ML estimates for materials that may not exist (not simulated directly):

[ML-r2SCAN, against HSE06's band edges] kotoite-type Mg3(BO3)2, interstitial F atom (F(i)): deepest defect level measured from the nearest band edge = 2.52 eV
[ML-r2SCAN, against HSE06's band edges] InAlN2 (Pna21), Au on In's site: deepest defect level measured from the nearest band edge = 1.12 eV
[ML-r2SCAN, against HSE06's band edges] BaO (P63/mmc), interstitial Zn: deepest defect level measured from the nearest band edge = 0.93 eV
[ML-r2SCAN, against HSE06's band edges] Cd2SiO4 (I-42d, no. 122), interstitial C atom (C(i)): deepest defect level measured from the nearest band edge = 1.21 eV
[ML-r2SCAN, against HSE06's band edges] Zn3TeS2 (Cc, no. 9), Cu-on-Zn substitution (Cu(Zn)): deepest defect level measured from the nearest band edge = 0.99 eV
[ML-r2SCAN, against HSE06's band edges] Bi7Ta3O18 (P1, no. 1), interstitial Rh atom (Rh(i)): deepest defect level measured from the nearest band edge = 1.73 eV
[ML-r2SCAN, against HSE06's band edges] AgScO2 (R-3m, no. 166), Cu-on-Ag substitution (Cu(Ag)): deepest defect level measured from the nearest band edge = 0.84 eV
[ML-r2SCAN, against HSE06's band edges] Ga3AlP4 (P-43m), Co on Ga's site: deepest defect level measured from the nearest band edge = 0.54 eV
[ML-r2SCAN, against HSE06's band edges] Cr3AlO6 (R-3, no. 148), interstitial Ga atom (Ga(i)): deepest defect level measured from the nearest band edge = 1.70 eV
[ML-r2SCAN+rVV10, against HSE06's band edges] CdZnAsI (Pna2_1, no. 33), vanadium-on-Zn substitution: deepest defect level measured from the nearest band edge = 0.63 eV
[ML-r2SCAN+rVV10, against HSE06's band edges] MgC20N2F28 (P-1), Cu on Mg's site: deepest defect level measured from the nearest band edge = 2.09 eV
[ML-r2SCAN, against HSE06's band edges] K2(NO2)(NO3) (P-1, no. 2), interstitial H atom (H(i)): deepest defect level measured from the nearest band edge = 2.03 eV
[ML-r2SCAN, against HSE06's band edges] spinel Mg2GeO4, Al-on-Ge substitution (Al(Ge)): deepest defect level measured from the nearest band edge = 1.79 eV
[ML-r2SCAN, against HSE06's band edges] Ag2Ga2SeS3 (C2, no. 5), C-on-S substitution (C(S)): deepest defect level measured from the nearest band edge = 0.80 eV
[ML-r2SCAN+rVV10, against HSE06's band edges] Mg4Te3S (Pmm2, no. 25), P-on-S substitution (P(S)): deepest defect level measured from the nearest band edge = 0.81 eV
[ML-r2SCAN, against HSE06's band edges] La3Sb5O12 (I-43m, no. 217), Cs-on-Sb substitution (Cs(Sb)): deepest defect level measured from the nearest band edge = 1.38 eV
[ML-r2SCAN+rVV10, against HSE06's band edges] Ag2HgGeTe2S2 (C2, no. 5), interstitial Pd atom (Pd(i)): deepest defect level measured from the nearest band edge = 0.253 eV
[ML-r2SCAN, against HSE06's band edges] ZnInAlO4 (Imma, no. 74), Ag-on-Zn substitution (Ag(Zn)): deepest defect level measured from the nearest band edge = 1.79 eV
[ML-r2SCAN, against HSE06's band edges] Si19Te8 (R3c, no. 161), As-on-Te substitution (As(Te)): deepest defect level measured from the nearest band edge = 0.358 eV
[ML-r2SCAN, against HSE06's band edges] BeSiN2 (Pna2_1, no. 33), interstitial Zn atom (Zn(i)): deepest defect level measured from the nearest band edge = 2.14 eV
[ML-r2SCAN, against HSE06's band edges] Be8ZnN6 (P63/mcm), Ti on N's site: deepest defect level measured from the nearest band edge = 1.71 eV
[ML-r2SCAN, against HSE06's band edges] SrHfO3 (I4/mcm, no. 140), interstitial H atom (H(i)): deepest defect level measured from the nearest band edge = 1.62 eV
[ML-r2SCAN, against HSE06's band edges] Ti3GeO8 (I-42m, no. 121), O vacancy (V(O)): deepest defect level measured from the nearest band edge = 1.15 eV
[ML-r2SCAN+rVV10, against HSE06's band edges] As2S3 (P-1), Ge on As's site: deepest defect level measured from the nearest band edge = 1.01 eV